Estimates for ideal, clean interfaces

a film of ThO2 (111) on RbLuSe2 (11-20) was studied in surrogate r2SCAN+rVV10, where its ideal work of separation (W_sep) equals 0.79 J m⁻². a film of Cu2HgSiTe4 (001) on SnO (001) was studied in surrogate r2SCAN+rVV10, where its ideal work of separation (W_sep) equals 0.41 J m⁻². a film of Ru5Si3 (110) on RbCl (110) was studied in surrogate r2SCAN+rVV10 (remark: this method failed a lab check: work of separation), where its ideal work of separation (W_sep) equals 0.59 J m⁻². Pnma SrGd2O4(100) on Immm Sr2PdO3(001) was studied in surrogate r2SCAN+rVV10, where its ideal work of separation (W_sep) equals 1.1 J m⁻². Within surrogate r2SCAN+rVV10, a film of Li (110) on Dy (0001) is found to have an ideal work of separation (W_sep) of 1.4 J m⁻². Hf(0001) on CaZrO3(001) (orthorhombic perovskite structure) was studied in surrogate r2SCAN+rVV10 (remark: this method failed a lab check: a work of adhesion's change between two substrates), where its separation work equals 2.3 J m⁻². a film of Ir2Si (010) on TaB2 (10-11) was studied in surrogate r2SCAN+rVV10, where its ideal work of separation (W_sep) equals 3.59 J m⁻². Within surrogate r2SCAN+rVV10, a film of TaIrTe4 (001) on NiSi2 (111) is found to have an ideal work of separation (W_sep) of 0.57 J m⁻². Within surrogate r2SCAN+rVV10, F-43m ZnS(110) on Im-3 IrSb3(110) is found to have an ideal work of separation (W_sep) of 0.68 J m⁻². P63/mmc Pt2Si3(0001) on P6/mmm YCu5(10-10) was studied in surrogate r2SCAN+rVV10, where its ideal work of separation (W_sep) equals 3.14 J m⁻². Within surrogate r2SCAN+rVV10, a film of Pd20Te7 (11-20) on FeB (001) is found to have an ideal work of separation (W_sep) of 2.55 J m⁻². P63/mmc Li3P(10-10) on P-3m1 MgI2(0001) was studied in surrogate r2SCAN+rVV10, where its ideal work of separation (W_sep) equals 0.18 J m⁻². Within surrogate r2SCAN+rVV10, a film of RbTmS2 (0001) on ScAl3C3 (0001) is found to have an ideal work of separation (W_sep) of 0.44 J m⁻². a film of Pt2Si3 (10-10) on ZrPtGe (100) was studied in surrogate r2SCAN+rVV10, where its ideal work of separation (W_sep) equals 3.52 J m⁻². Within surrogate r2SCAN+rVV10, a film of HfTe2 (0001) on Al4C3 (0001) (remark: this method failed a lab check: work of separation) is found to have an ideal work of separation (W_sep) of 0.42 J m⁻². a film of Au (110) on InVO4 (010) was studied in surrogate r2SCAN+rVV10 (remark: this method failed a lab check: work of separation), where its ideal work of separation (W_sep) equals 0.78 J m⁻². a film of MgCu2 (110) on NiAs (10-10) was studied in surrogate r2SCAN+rVV10, where its ideal work of separation (W_sep) equals 2.45 J m⁻². a film of HfN (100) on ZnSiN2 (010) was studied in surrogate r2SCAN+rVV10 (remark: this method failed a lab check: work of separation), where its ideal work of separation (W_sep) equals 2.03 J m⁻². a film of Bi (0001) on MoP (10-10) was studied in surrogate r2SCAN+rVV10, where its ideal work of separation (W_sep) equals 0.83 J m⁻². Within surrogate r2SCAN+rVV10, a film of CuAl2 (110) on ThS2 (001) (remark: this method failed a lab check: work of separation) is found to have an ideal work of separation (W_sep) of 1.16 J m⁻². Within surrogate r2SCAN+rVV10, a film of LaRh2 (100) on BaMoO4 (112) (remark: this method failed a lab check: work of separation) is found to have an ideal work of separation (W_sep) of 1.11 J m⁻². Within surrogate r2SCAN+rVV10, a film of MgTi2O5 (001) on MgV2O6 (001) is found to have an ideal work of separation (W_sep) of 0.91 J m⁻². a film of PaAs (100) on Au (111) was studied in surrogate r2SCAN+rVV10, where its ideal work of separation (W_sep) equals 2.04 J m⁻². Within surrogate r2SCAN+rVV10, P-421c Pd4Se(100) on Pnma Ir2Si(010) is found to have an ideal work of separation (W_sep) of 3.76 J m⁻². a film of Ni3S2 (10-11) on In (001) was studied in surrogate r2SCAN+rVV10, where its ideal work of separation (W_sep) equals 1.26 J m⁻². a film of Sr4As2O (101) on SiO2 (101) [P4_12_12] was studied in surrogate r2SCAN+rVV10, where its ideal work of separation (W_sep) equals 2.55 J m⁻². Within surrogate r2SCAN+rVV10, a film of Pt (111) on Ag (110) is found to have an ideal work of separation (W_sep) of 2.79 J m⁻². Within surrogate r2SCAN+rVV10, Pt (001) bonded to B-terminated HfB2 (0001) (remark: this method has passed no lab check, and failed one on pairs that react) is found to have a separation work of 4.96 J m⁻². a film of ZrAl3 (001) on Ba2HfS4 (001) was studied in surrogate r2SCAN+rVV10 (remark: this method failed a lab check: work of separation), where its ideal work of separation (W_sep) equals 0.74 J m⁻². a film of BiAlO3 (11-20) on Ga2Se3 (010) was studied in surrogate r2SCAN+rVV10, where its ideal work of separation (W_sep) equals 1.13 J m⁻². Within surrogate r2SCAN+rVV10, P63/mmc PtSn(10-10) on Fm-3m LuS(100) is found to have an ideal work of separation (W_sep) of 1.65 J m⁻². Within surrogate r2SCAN+rVV10, a film of ZnGa2O4 (110) on LaYO3 (100) is found to have an ideal work of separation (W_sep) of 2.46 J m⁻².